Surrogate-model predictions for materials that may not exist (not first-principles results).

With ML-r2SCAN+rVV10 with HSE06 band edges, we obtain for W(110) on CaMoO4(001) (scheelite structure) an electron Schottky barrier of 0.67 eV. With ML-r2SCAN+U, we obtain for RbAg₂GaV₂O₈ [P3̄, no. 147] (remark: without LO-TO splitting) a highest Γ-point phonon frequency of 935 cm-1. Calculations on amorphous Ge13Sb13S57Te17 with ML-r2SCAN+D3 (remark: a learned potential made the glass) yield a formation energy E_f of -0.13 eV/atom. Calculations on NaMgTiTaO₆ [R3̄m, no. 166] with ML-r2SCANh yield a formation energy from the elements of -3.00 eV/atom. Calculations on Mn-doped Cu at 500 K with ML-DFT-r2SCAN yield a free energy of solute segregation to grain boundaries of -0.24 eV. Calculations on C₁₂H₁₆NiS₈ [P1, no. 1] with ML-r2SCAN+rVV10 yield a bulk modulus B of 13.4 GPa. With ML-DFT-r2SCAN, we obtain for the (100) surface of CoRu5Al6 [Immm] a surface formation energy of 2.40 J/m^2. With ML-DFT-HSE06, we obtain for LaYAl2Pb2O8 [Pcca] an estimated energy band gap of 3.66 eV. With ML-DFT-r2SCAN, we obtain for Ba2SnGeS4 [Cm] an ε∞ (r2SCAN) of 6.62. Calculations on MgEr deposited on Si(100), with In segregated at the interface with ML-r2SCAN with HSE06 band edges (remark: this method failed a lab check; 4f levels left out) yield an electron Schottky barrier of 0.18 eV. Calculations on cobalt at the beryllium position in Be₆Si₂Ge₄As₉P₃ [Amm2, no. 38] with ML-DFT-HSE06 (remark: further charges may be stable) yield a (0/-) acceptor level above the valence band of 0.95 eV. With ML-r2SCAN+rVV10, we obtain for amorphous hafnium lanthanum zirconium oxide (La/(Hf+La+Zr) = 0.36, Zr/(Hf+La+Zr) = 0.07) (remark: a learned potential made the glass) a mass density of 7.90 g/cc. With ML-r2SCAN+rVV10 with HSE06 band edges, we obtain for the CaF₂(110)/InP(100) heterointerface, coincidence cell 2 a VBO (CaF₂ − InP) of -5.22 eV. Calculations on the (100) surface of MgNb2N4 [Fd-3m] (from the bulk band edges) with ML-DFT-r2SCAN yield an E_vac − E_VBM of 5.20 eV. Calculations on Rh(001) bonded to Ti-terminated 211 MAX-type Ti₂GaC(0001) with ML-r2SCAN+rVV10 (remark: this method failed a lab check) yield a work of separation of 6.38 J/m^2. Calculations on zinc at the silicon position in lanthanum pyrosilicate [P1̄, no. 2] (in the growth that favours it most) with ML-r2SCAN with HSE06 band edges (remark: further charges may be stable) yield a formation energy for EF in the middle of the band gap of 0.45 eV. Calculations on Ti₂AlSi₂ [C2/m, no. 12] with ML-DFT-r2SCAN yield a bulk modulus B of 134 GPa. Calculations on the (001) surface of Sr5W3O14 [Aea2] with ML-DFT-r2SCAN yield a surface formation energy of 0.69 J/m^2. With ML-DFT-HSE06, we obtain for terbium at the lithium position in Li₂MgSi [P4̄3m, no. 215] (remark: further charges may be stable; 4f levels left out) a (+/0) donor level above the valence band of 0.43 eV. Calculations on monolayer phosphorene on Rh(111) with ML-r2SCAN+rVV10 yield an unrelaxed work of separation W_sep of 3.84 J/m^2. Calculations on a Si₁₋ₓGeₓ (x = 0.1875)/Si₁₋ₓGeₓ (x = 0.75) heterostructure, (001) orientation, at the in-plane lattice constant of Si₀.₅Ge₀.₅ with ML-HSE06 with spin–orbit coupling (remark: this method failed a lab check) yield a VBO (Si₀.₈₁₂₅Ge₀.₁₈₇₅ − Si₀.₂₅Ge₀.₇₅) of -0.44 eV. Calculations on Ce on In's site in InGa3N4 [P-43m] with ML-r2SCAN with HSE06 band edges (remark: further charges may be stable) yield a (+/0) donor level above the valence band of 1.70 eV. Calculations on 1L Bi₂Se₃ on an IrO₂(110) electrode with ML-r2SCAN+rVV10 with HSE06 band edges (remark: this method failed a lab check) yield an electron Schottky barrier of -0.23 eV. With ML-r2SCAN with HSE06 band edges, we obtain for RhSn deposited on Si(100), with Pd segregated at the interface (remark: this method failed a lab check) an electron Schottky barrier of 0.66 eV. Calculations on crystalline Si on top of a-Al₂O₃ with ML-DFT-r2SCAN (remark: a learned potential made the glass) yield an unrelaxed work of separation of 1.94 J/m^2. With ML-DFT-r2SCAN, we obtain for Sr₅Y₆Si₄Sb₂As [Cmcm, no. 63] a formation energy from the elements of -0.93 eV/atom. Calculations on ZnIn₁₅O₂₄ [R3̄, no. 148] with ML-DFT-r2SCAN yield an estimated energy band gap of 0.00 eV. With an ML model of a dielectric-dependent hybrid with spin–orbit coupling, we obtain for a SrHfO₃/YLuO₃ heterostructure, (001) orientation, at the in-plane lattice constant of YInO₃ (remark: this method failed a lab check) a VBO (SrHfO₃ − YLuO₃) of -0.98 eV. Calculations on Zn-doped Ir at 400 K with ML-DFT-r2SCAN yield a free energy of solute segregation to grain boundaries of -0.34 eV. Calculations on a PbZrO₃/AgTaₓNb₁₋ₓO₃ (x = 0.5) heterostructure, (001) orientation, at the in-plane lattice constant of Ba₀.₅Pb₀.₅ZrO₃ with an ML model of a dielectric-dependent hybrid with spin–orbit coupling (remark: this method failed a lab check) yield a CBO (AgTa₀.₅Nb₀.₅O₃ − PbZrO₃) of -0.94 eV. Calculations on Yb₅Si₃ [P6₃/mcm, no. 193] with ML-DFT-r2SCAN yield a formation energy from the elements of -0.62 eV/atom. With ML-DFT-HSE06, we obtain for Sr2Zn7F18 [P-1] an electronic contribution to the dielectric constant of 2.27.